Surrogate-model predictions

crystal  method  remark  result
Td-WTe<sub>2</sub> (001)/tetragonal MnO<sub>2</sub> (100) junction  estimated r2SCAN+rVV10  this method failed a lab check: work of separation  ideal work of separation (W<sub>sep</sub>) 0.5 J m-2
R32 Ni3S2(01-12) on Fm-3m LiBr(100)  estimated r2SCAN+rVV10  this method failed a lab check: work of separation  ideal work of separation (W<sub>sep</sub>) 0.6 J m-2
P-3m1 CaMg2Bi2(10-11) on Cmce BaSiN2(010)  estimated r2SCAN+rVV10  -  ideal work of separation (W<sub>sep</sub>) 0.6 J m-2
orthorhombic Ag<sub>3</sub>PS<sub>4</sub> (100)/cubic Li<sub>3</sub>Sb (110) junction  estimated r2SCAN+rVV10  -  ideal work of separation (W<sub>sep</sub>) 1.2 J m-2
P-6m2 WN(10-10) on R-3m Bi4Se3(0001)  estimated r2SCAN+rVV10  -  ideal work of separation (W<sub>sep</sub>) 0.5 J m-2
orthorhombic FeAl<sub>6</sub> (001)/CsCl-type NdCd (100) junction  estimated r2SCAN+rVV10  -  ideal work of separation (W<sub>sep</sub>) 2.7 J m-2
trigonal SiTe<sub>2</sub> (10-10)/β′-NbRu (111) junction  estimated r2SCAN+rVV10  -  ideal work of separation (W<sub>sep</sub>) 3.1 J m-2
tetragonal BaNb<sub>7</sub>O<sub>9</sub> (001)/fluorite-type HgF<sub>2</sub> (100) junction  estimated r2SCAN+rVV10  this method failed a lab check: work of separation  ideal work of separation (W<sub>sep</sub>) 2 J m-2
orthorhombic Pb<sub>2</sub>OClF (001)/tetragonal ZnGeAs<sub>2</sub> (101) junction  estimated r2SCAN+rVV10  -  ideal work of separation (W<sub>sep</sub>) 0.5 J m-2
I4/mcm CoSn2(100) on Pm-3m HoTl(111)  estimated r2SCAN+rVV10  -  ideal work of separation (W<sub>sep</sub>) 2.2 J m-2
rhombohedral B<sub>13</sub>C<sub>2</sub> (0001)/rock-salt PaAs (100) junction  estimated r2SCAN+rVV10  -  ideal work of separation (W<sub>sep</sub>) 2.4 J m-2
tetragonal W<sub>5</sub>Si<sub>3</sub> (101)/rhombohedral Zr<sub>3</sub>O (10-11) junction  estimated r2SCAN+rVV10  -  ideal work of separation (W<sub>sep</sub>) 3.8 J m-2
R-3 Y6WO12(10-11) on P4mm BaTiO3(100)  estimated r2SCAN+rVV10  -  ideal work of separation (W<sub>sep</sub>) 2.1 J m-2
monoclinic Pt<sub>5</sub>Se<sub>4</sub> (001)/cubic Ag<sub>2</sub>O (110) junction  estimated r2SCAN+rVV10  this method failed a lab check: work of separation  ideal work of separation (W<sub>sep</sub>) 1.4 J m-2
antiperovskite Ti<sub>3</sub>InN (100)/2H-AgAlO<sub>2</sub> (10-10) junction  estimated r2SCAN+rVV10  this method failed a lab check: work of separation  ideal work of separation (W<sub>sep</sub>) 2 J m-2
hcp Tl (0001)/L12 ThRh<sub>3</sub> (111) junction  estimated r2SCAN+rVV10  -  ideal work of separation (W<sub>sep</sub>) 2.2 J m-2
Mg(0001) on TiSi2(111) (C54 structure)  estimated r2SCAN+rVV10  this method has passed no lab check, and failed one on pairs that react  separation work 1.5 J m-2
monoclinic NbSb<sub>2</sub> (10-1)/tetragonal Hf<sub>3</sub>Te<sub>2</sub> (001) junction  estimated r2SCAN+rVV10  -  ideal work of separation (W<sub>sep</sub>) 0.4 J m-2
P4/nmm PrOCl(001) on F-43m BP(100)  estimated r2SCAN+rVV10  -  ideal work of separation (W<sub>sep</sub>) 0.3 J m-2
monoclinic ZrTe<sub>3</sub> (001)/cubic RbAu (110) junction  estimated r2SCAN+rVV10  this method failed a lab check: work of separation  ideal work of separation (W<sub>sep</sub>) 0.6 J m-2
Cu<sub>3</sub>Au (111) on Li<sub>2</sub>SiO<sub>3</sub> (100)  estimated r2SCAN+rVV10  this method failed a lab check: a work of adhesion's change between two substrates  separation work 0.6 J m-2
InSe (0001) (P6<sub>3</sub>/mmc)/α-BaCu<sub>2</sub>S<sub>2</sub> (101) junction  estimated r2SCAN+rVV10  -  ideal work of separation (W<sub>sep</sub>) 0.4 J m-2
L12 ScRh<sub>3</sub> (111)/hexagonal LaZn<sub>5</sub> (0001) junction  estimated r2SCAN+rVV10  -  ideal work of separation (W<sub>sep</sub>) 3.7 J m-2
cubic TiN (100)/palmierite-type Sr<sub>3</sub>V<sub>2</sub>O<sub>8</sub> (0001) junction  estimated r2SCAN+rVV10  this method failed a lab check: work of separation  ideal work of separation (W<sub>sep</sub>) 0.8 J m-2
MoSi2-type TaNi<sub>2</sub> (110)/anti-Ruddlesden-Popper Ca<sub>4</sub>P<sub>2</sub>O (001) junction  estimated r2SCAN+rVV10  this method failed a lab check: work of separation  ideal work of separation (W<sub>sep</sub>) 1.7 J m-2
Hf (0001) on PtCoO<sub>2</sub> (01−12)  estimated r2SCAN+rVV10  this method has passed no lab check, and failed one on pairs that react  separation work 4.5 J m-2
hexagonal Be (0001)/rhombohedral GeSb<sub>2</sub>Te<sub>4</sub> (0001) junction  estimated r2SCAN+rVV10  this method failed a lab check: work of separation  ideal work of separation (W<sub>sep</sub>) 0.4 J m-2
hexagonal CdS (10-10)/trigonal SrMg<sub>2</sub>Sb<sub>2</sub> (0001) junction  estimated r2SCAN+rVV10  -  ideal work of separation (W<sub>sep</sub>) 0.8 J m-2
F-43m CdS(100) on Fm-3m SrF2(110)  estimated r2SCAN+rVV10  -  ideal work of separation (W<sub>sep</sub>) 0.7 J m-2
tetragonal Hf<sub>5</sub>Te<sub>4</sub> (110)/cubic MgS (100) junction  estimated r2SCAN+rVV10  this method failed a lab check: work of separation  ideal work of separation (W<sub>sep</sub>) 0.8 J m-2
orthorhombic PdSe<sub>2</sub> (001)/defect chalcopyrite ZnIn<sub>2</sub>Se<sub>4</sub> (001) junction  estimated r2SCAN+rVV10  -  ideal work of separation (W<sub>sep</sub>) 0.5 J m-2
Ir(001) on MoN(10−10) (δ-MoN structure)  estimated r2SCAN+rVV10  this method has passed no lab check, and failed one on pairs that react  separation work 3.8 J m-2